Learned estimates of DFT results for known or invented materials (not calculations).

With ML-PBE0, we obtain for beryllium tantalum fluoride (BeTaF7) [P21/m, #11] an ε(0) of 5.19.